Machine-learning estimates (not simulated directly).

When Zn2La2Si3 [Cmcm] is calculated with ML-r2SCAN meta-GGA, the plasma energy ħω_p is 2.54 eV.
We ran ML-HSE06 hybrid DFT on V9Sc7O24 [P1] and found that its electronic contribution to the dielectric constant is 4.60.
We ran ML-r2SCAN meta-GGA on Zn9Nb3As3CN12O4 [Pm] and found that its static k value is 12.5.
We ran ML-r²SCAN+U and HSE06 on V3Zn5O12H [P63] and found that its electronic contribution to the dielectric constant is 3.79.
When HfNi2Si2 on AlGaN2(0001) is calculated with ML-r²SCAN with HSE06 band edges (remark: this method failed a lab check), the Schottky barrier height for electrons is 0.99 eV.
When Al0.3125Ga0.6875As0.75P0.25/In0.3125Al0.25Ga0.4375As0.8125Sb0.1875 on In0.25Ga0.75As(001) is calculated with ML-HSE06 + SOC (remark: this method failed a lab check), the barrier height for holes going from Al0.3125Ga0.6875As0.75P0.25 to In0.3125Al0.25Ga0.4375As0.8125Sb0.1875 is -0.34 eV.
When ordered Hf1.5Ti0.5NiPdAl2 [P3] is calculated with ML-r2SCAN meta-GGA, the formation energy per atom is -0.70 eV/atom.
When the a-ZrO2/LaAl interface is calculated with ML-r2SCAN meta-GGA (remark: a learned potential made the glass), the work of separation with slabs frozen at the interface geometry is 3.23 J/m^2.
When one aluminum and one tellurium atom with their lattice sites swapped in AlInMgAs2Te [Cc] (charge: 0) is calculated with ML-r²SCAN+rVV10, the formation energy of a close antisite pair is 3.93 eV.
When Zr2YSrN4 [R-3m] is calculated with ML-r2SCAN meta-GGA, the plasma energy ħω_p is 4.12 eV.
We ran ML-r2SCAN meta-GGA on IrRh2Ni2 [R-3m] and found that its formation energy per atom is 0.03 eV/atom.
When the In0.625Ga0.375As/In0.0625Al0.9375As interface on a (001) InAs0.4375P0.5625 substrate is calculated with ML-HSE06 + SOC (remark: this method failed a lab check), the barrier height for holes going from In0.625Ga0.375As to In0.0625Al0.9375As is 0.30 eV.
We ran ML-HSE06 hybrid DFT on AlTaO4 [Cmmm] and found that its predicted band gap is 3.60 eV.
We ran ML-r²SCAN+U and HSE06 on AlCoBe3LaO7 [P31c] and found that its static k value is 13.5.
When Au2In2Sn [P63/mmc] is calculated with ML-r2SCAN meta-GGA, the formation energy per atom is -0.24 eV/atom.
We ran ML-HSE06 hybrid DFT on Ta4Ti10V6C15 [P42/nnm] and found that its predicted band gap is 0.00 eV.
When the (001) face of SnYGe2 [P4/mmm] is calculated with ML-r2SCAN meta-GGA, the workfunction is 4.41 eV.
We ran ML-r²SCAN+rVV10 with HSE06 band edges on monolayer antimonene on Pb(100) (remark: this method failed a lab check) and found that its Schottky barrier height for electrons is 0.68 eV.
We ran ML-r²SCAN+rVV10 on Gd3NdK4Te8 [R-3m] and found that its effective mass of a hole (m*h) is 0.59 mₑ.
We ran ML-r²SCAN+rVV10 on amorphous Se84S16 (at.%) (remark: a learned potential made the glass) and found that its density is 3.85 g cm⁻³.
We ran ML-r²SCAN+rVV10 on magnesium fluorosulfate [P1] and found that its average electron effective mass is 0.61 mₑ.
When amorphous Al2O3–SrO–SiO2 (31.6 mol% Al2O3, 56.6 mol% SrO, 11.8 mol% SiO2) is calculated with ML-r²SCAN with HSE06's shift (remark: a learned potential made the glass; this method failed a lab check), the predicted Tauc gap is 5.19 eV.
We ran ML-r²SCAN+rVV10 on the NiSi2(111)–1L-ZrNCl interface and found that its unrelaxed interfacial cleavage energy is 0.27 J/m^2.
We ran ML-r2SCAN meta-GGA on Mn3Zr3Ge2Si [Fmmm] and found that its bulk modulus B is 117 GPa.
When the NiSi2(111)–1L-arsenene interface is calculated with ML-r²SCAN+rVV10 with HSE06 band edges (remark: this method failed a lab check), the Schottky barrier height for electrons is 0.75 eV.
We ran ML-r²SCAN+rVV10 with HSE06 band edges on Co(0001)/MgCO3(10−14) and found that its Schottky barrier height for electrons is 2.74 eV.
We ran ML-r2SCAN meta-GGA on the (001) face of Ni5TaTe2 [I4/mmm] and found that its workfunction is 4.28 eV.
We ran an ML model of a dielectric-dependent hybrid + SOC on the β-Al0.25In0.25Ga1.5O3/β-Al1.25Ga0.75O3 interface on a (001) β-Al0.25In0.25Ga1.5O3 substrate (remark: this method failed a lab check) and found that its barrier height for holes going from β-Al0.25In0.25Ga1.5O3 to β-Al1.25Ga0.75O3 is 0.19 eV.
When amorphous SiO2–Ta2O5–Y2O3 (63 mol% SiO2, 19.2 mol% Ta2O5, 17.8 mol% Y2O3) is calculated with an ML model of a learned potential, the density is 4.59 g cm⁻³.
When BiFe3As12P [R3m] is calculated with ML-r2SCAN meta-GGA, the predicted band gap is 0.00 eV.
When Ti7Fe4O20 [P21] is calculated with ML-r²SCAN+U, the formation energy per atom is -2.77 eV/atom.
We ran ML-DD-RSH-CAM on Sr on Al's site in AlPS4 [P-42c] (remark: further charges may be stable) and found that its trap level Et − Ev (-/0) is 1.51 eV.